Machine-learning estimates for possibly hypothetical materials

ML-hybrid DFT (HSE06) run on CuMoNbO6 in #113 finished: estimated band gap with spin-orbit coupling = 1.5 eV
ML-r2SCAN+rVV10 run on Al3As3CdFr6Se13 in #2 finished: estimated band gap with spin-orbit coupling = 2.3 eV
ML-hybrid DFT (HSE06) run on La3As3S8O4 in C2/c finished: estimated band gap with spin-orbit coupling = 3.0 eV
ML-r2SCAN+U run on Cu2O24P6Sc3Sn in #1 finished: estimated band gap with spin-orbit coupling = 0.9 eV
ML-hybrid DFT (HSE06) run on BiBr2ClO6Sb2 in #2 finished: estimated band gap with spin-orbit coupling = 2.6 eV
ML-DFT (r2SCAN) run on Ca2InNPd in #123 finished: estimated band gap with spin-orbit coupling = 0.0 eV
ML-DFT (r2SCAN) run on Ag3Hf2LiS6 in #99 finished: estimated band gap with spin-orbit coupling = 1.3 eV
ML-DFT (r2SCAN) run on Al8Hf3Nb in #160 finished: estimated band gap with spin-orbit coupling = 0.0 eV
ML-DFT (r2SCAN) run on Cl6NaRb2Rh in #225 finished: estimated band gap with spin-orbit coupling = 1.8 eV
ML-DFT (r2SCAN) run on AgAuPt2 in #12 finished: estimated band gap with spin-orbit coupling = 0.0 eV
ML-hybrid DFT (HSE06) run on O6SSb2 in #18 finished: estimated band gap with spin-orbit coupling = 5.1 eV
ML-r2SCAN+rVV10 run on CuI2Li in #8 finished: estimated band gap with spin-orbit coupling = 2.6 eV
ML-DFT (r2SCAN) run on CoTaZr in #42 finished: estimated band gap with spin-orbit coupling = 0.0 eV
ML-hybrid DFT (HSE06) run on C4H6CdN8Te2 in #14 finished: estimated band gap with spin-orbit coupling = 2.8 eV
ML-HSE06+D3 run on K2NaSb2 in #166 finished: estimated band gap with spin-orbit coupling = 0.1 eV
ML-DFT (r2SCAN) run on AgHgO5Pu in #15 finished: estimated band gap with spin-orbit coupling = 0.6 eV
ML-hybrid DFT (HSE06) run on AlCa2NbO6 in #14 finished: estimated band gap with spin-orbit coupling = 5.1 eV
ML-hybrid DFT (HSE06) run on Li4SiTe5 in #188 finished: estimated band gap with spin-orbit coupling = 0.4 eV
ML-DFT (r2SCAN) run on Cu2AuGaSe4 in I-42m finished: estimated band gap with spin-orbit coupling = 0.0 eV
ML-DFT (r2SCAN) run on Rh3Si7 in #229 finished: estimated band gap with spin-orbit coupling = 0.0 eV
ML-hybrid DFT (HSE06) run on C3H9SCl in #11 finished: estimated band gap with spin-orbit coupling = 5.7 eV
ML-DFT (r2SCAN) run on AuGe2Si4 in #166 finished: estimated band gap with spin-orbit coupling = 0.0 eV
ML-r2SCAN+rVV10 run on InFeThBr6 in P-31c finished: estimated band gap with spin-orbit coupling = 1.5 eV
ML-DFT (r2SCAN) run on La2MnP3Tb4 in #115 (remark: 4f levels left out) finished: estimated band gap with spin-orbit coupling = 0.0 eV